According to ML-GW (G0W0@r²SCAN), PRhO$_{3}$ (Pnma, orthorhombic) has a predicted E$_{gap}$ of 2.26 eV. According to ML-hybrid DFT (HSE06), TiRa2SiO6 (R3m) has a high-frequency dielectric constant ε$_{∞}$ of 4.02.